Machine-learning estimates, not calculations

With surrogate HSE06, we obtain for the C_O-V_O pair in B4 ZnO (remark: shallow levels aren't counted) a +1/0 level, VBM-referenced of 1.98 eV. Calculations on Y migration by the interstitial mechanism in SiGe in F-43m (ordered zinc-blende, charge +3) with estimated HSE06 yield a migration barrier of 1.67 eV. Calculations on one Si atom in place of a host Al atom adjacent to a single Na atom replacing Al in wurtzite AlN with ML-predicted HSE06 yield a fixed-charge binding energy for Na_Al(-1) + Si_Al(+1) → Na_Al–Si_Al(0) of 0.89 eV. With ML-estimated HSE06, we obtain for the B-on-C substitution as a nearest neighbour of the Be_Si substitutional defect in 3C-SiC in F-43m a binding energy with pair and constituents neutral of 1.7 eV. With ML-predicted HSE06, we obtain for the nearest-neighbour pair of Mo substituting for Cd and the Na-on-Cd substitution in zinc-blende CdTe in F-43m a neutral-state association energy of 1.1 eV. With estimated HSE06, we obtain for phosphorus in place of one silicon atom paired with a nickel atom at an interstitial site in c-Si an equilibrium binding energy at the conduction band's bottom of -0.07 eV. With ML-predicted HSE06, we obtain for Zn substituting for Sc paired with a Cu interstitial in C-type Sc2O3 (remark: shallow levels aren't counted) a transition level above valence band (+1/0) of 2.76 eV. With ML-predicted HSE06, we obtain for substitutional Si on the La sublattice paired with a H_i interstitial in A-type La2O3 a binding energy (positive if they attract) (Fermi level at the conduction band's bottom) of 0.56 eV. With ML-predicted HSE06, we obtain for a complex of a Si atom occupying a Hf site and a Li_i interstitial in monoclinic HfO2 a binding energy (attraction positive) for Si_Hf(-1) + Li_i(+1) → Si_Hf–Li_i(0) of 1.08 eV. With ML-predicted HSE06, we obtain for the Mg_Si-Cr_i pair in alpha-quartz SiO2 (remark: shallow levels aren't counted) a transition level above valence band (+2/+1) of 0.65 eV. With ML-estimated HSE06, we obtain for W_i in the +3 charge state in orthorhombic Si2N2O a kinetic barrier to long-range diffusion of 1.2 eV. Calculations on the nearest-neighbour configuration of Sc substituting for Ge and a single H interstitial in quartz-type GeO2 with ML-estimated HSE06 (remark: shallow levels aren't counted) yield a E(+1/0) − E_VBM of 1 eV. With ML-predicted HSE06, we obtain for Be_Zr with a neighbouring V_Zr, q = -6 in monoclinic ZrO2 a rate-limiting migration barrier of 1.89 eV. With surrogate HSE06, we obtain for an extra Mn atom between lattice sites directly beside interstitial Li in bulk hexagonal BN (remark: shallow levels aren't counted) a transition level above valence band (0/-1) of 5.4 eV. Calculations on a nearest-neighbor pair of a tungsten atom at an interstitial site and zinc substituting for tungsten in bulk 2H-WSe2 with surrogate HSE06 (remark: shallow levels aren't counted) yield a 0/-1 thermodynamic level (from VBM) of 0.69 eV. Calculations on Be on In's site next to Hf on In's site in zinc-blende InP with ML-HSE06 yield a binding energy (positive if they attract) (Fermi level at the valence band's top) of 0.29 eV. With estimated HSE06, we obtain for a nearest-neighbor pair of a Na atom at an interstitial site and a S atom occupying a N site in wurtzite GaN a binding energy (positive if they attract) (Fermi level at mid-gap) of -0.42 eV. Calculations on a single Co interstitial paired with C on the O sublattice at nearest-neighbour distance in α-Al2O3 with surrogate HSE06 yield an energy gain upon C_O(-2) + Co_i(-1) → C_O–Co_i(-3) of 0.6 eV. Calculations on Ca substituting for Y paired with a Mn atom at an interstitial site in bixbyite Y2O3 with estimated HSE06 yield a stabilization energy of the pair in Ca_Y(-1) + Mn_i(+3) → Ca_Y–Mn_i(+2) of 1.31 eV. With ML-HSE06, we obtain for interstitial H beside a Fe_Zn substitution in zinc-blende ZnSe in F-43m (remark: shallow levels aren't counted) a +1/-1 transition level relative to the CBM (downward) of 0.68 eV. Calculations on the Y_Zr-Li_i complex in HfZrO4 in Pc (an ordered alloy) with surrogate HSE06 yield an energy lowering upon pairing, Y_Zr(-1) + Li_i(-1) → Y_Zr–Li_i(-2) of 0.07 eV. Calculations on the V_As-Cr_i complex in B3 AlAs with surrogate HSE06 yield a binding energy of the pair in charge state -1 of 1.63 eV. With ML-estimated HSE06, we obtain for a complex of an interstitial Zn atom and one N atom in place of a host Te atom at nearest-neighbour separation in zinc-blende ZnTe a fixed-charge binding energy for N_Te(-1) + Zn_i(+2) → N_Te–Zn_i(+1) of 1.16 eV. With ML-HSE06, we obtain for Si at a site normally held by Hf and the W-on-Hf substitution side by side in HfSiO4 in I41/amd (remark: shallow levels aren't counted) a ε(+1/0) measured down from the conduction band edge of 3.49 eV. With ML-predicted HSE06, we obtain for a single Be interstitial paired with a vacant Ge site at nearest-neighbour distance in germanium a charge-conserving binding energy for v_Ge(-1) + Be_i(0) → v_Ge–Be_i(-1) of 2.55 eV. Calculations on a Sb_C substitution paired with an extra, interstitial oxygen atom in diamond with ML-predicted HSE06 yield a binding energy evaluated at the conduction band's bottom of 3.17 eV. With ML-estimated HSE06, we obtain for a nearest-neighbor pair of a V_Si vacancy and Nb on the Si site in β-Si3N4 (remark: shallow levels aren't counted) an energy of the -1/-2 transition above the valence band top of 2.57 eV. Calculations on the Mg_Ga substitutional defect and Zr substituting for Ga on neighbouring sites in zinc-blende GaAs with ML-estimated HSE06 yield a neutral-state association energy of 1.65 eV. Calculations on Zn substituting for Ga and the Co interstitial side by side in beta-Ga2O3 in C2/m with ML-estimated HSE06 yield a binding energy (positive if they attract) (Fermi level at mid-gap) of 1.2 eV. With surrogate r2SCAN, we obtain for N substituting P and migrating via a P vacancy, q = -2 in GaP in F-43m (zinc-blende) a hopping barrier for long-range diffusion of 2.64 eV. Calculations on a complex of substitutional arsenic on the indium sublattice and molybdenum on the indium site in bixbyite In2O3 with estimated HSE06 yield a binding energy of the pair in charge state +1 of 0.43 eV. With ML-predicted HSE06, we obtain for the Al_B-As_B pair in cubic BAs a pair binding energy (Al_B(0) + As_B(+2) → Al_B–As_B(+2)) of 0.03 eV.